In place of calculations or measurements, all entries below give a machine-learned model's estimate of what the named method would yield. Some random noise has been added.

As for substitutional Li on the Ga site next to a single Cl atom replacing N in GaN (P63mc), the binding energy (separated minus paired, all defects neutral) with ML-estimated HSE06 comes out at 5.3 eV.
Within the ML-estimated r2SCAN approximation, the relaxed separation work for Au(111) on Nb-ended aluminium diboride-type NbB2(0001) with 0.62 ML of Ti where the two meet (remark: not checked against measurements) takes the value 3.6 J/m².
When RuAl(110)/polar orthorhombic hafnia-type HfO2(210) with 6.1 F atoms per square nanometre between film and substrate (remark: not checked against measurements) is treated with ML-estimated r2SCAN, the impurity-modified work of separation is 1.05 J/m2.
Note that the ML-estimated HSE06 sequential binding energy (energy with which the preformed neutral cluster holds one further neutral interstitial) for the vacancy-centred BeV cluster in silicon after capturing one Zr atom in an interstitial position is about 4.1 eV.
[ML-estimated r2SCAN] The interface segregation energy (lowest-energy interface site minus semiconductor bulk site) for an interstitial F atom at the interface between Er3Si5 and Si(110) (remark: an idealized interface) is -3.2 eV.
Next is the Pd(111)/A-type sesquioxide-type La2O3(0001) boundary decorated with 5.6 atoms of C per square nanometre (remark: not checked against measurements), where ML-estimated r2SCAN puts the relaxed work of adhesion at about 1.3 J/m².
In this work, the relaxed work of separation (impurity left on the energetically preferred surface) for Al3Sc(111) deposited over 1.2e15 atoms/cm² of N on AlF3(01-12) (rhombohedral trifluoride structure) (remark: not checked against measurements) at the ML-estimated r2SCAN level is about 0.65 J/m².
For the Pd(111)-on-VB(111) (CrB structure) interface carrying 2.9 atoms of S per square nanometre (remark: not checked against measurements), we find the ML-estimated r2SCAN work of adhesion (energy per area to part the interface into relaxed surfaces, leaving the impurity where the energy is lower) to be 2.4 J/m².
If you need the relaxed interfacial work of separation for a layer of Cr(110) on a substrate of TiB(210) (FeB structure) with 5.1e14 atoms/cm² of O sandwiched between them (remark: not checked against measurements), ML-estimated r2SCAN gives 3.6 J/m2.
Using ML-estimated r2SCAN, we find that the dopant segregation energy for substitutional Ge at the interface that Si(110) forms with YC2 (remark: an idealized interface) is -0.31 eV.
Going by ML-estimated r2SCAN, the segregation energy (final minus initial energy as the dopant leaves the semiconductor interior for the best interface site) for the Zn_Si substitutional defect placed at the HfNi2Si2 (relaxed from COD 1539240)-on-Si(111) interface (remark: an idealized interface) should be -1.39 eV.
The ML-estimated HSE06 number for the interstitial detachment energy (cost of moving the added interstitial far from the cluster, all species neutral) of interstitial Pt trapped by a vacant site bordered by three Si in substitutional positions in germanium is 4.7 eV.
The table lists the ML-estimated r2SCAN relaxed work of adhesion for the Os(0001)-on-TiSi2(010) (C54 structure) interface carrying C at 0.69 monolayer coverage (remark: not checked against measurements) as 3.00 J/m2.
Based on ML-estimated r2SCAN, the dopant segregation energy for Au on Ge(111) with a single Nb interstitial at the interface (remark: an idealized interface) is estimated at -2.2 eV.
For a system consisting of Na on a host lattice site immediately neighbouring a single W atom replacing Ge in germanium (remark: all defects neutral), the ML-estimated HSE06 pairwise binding energy is 2.3 eV.
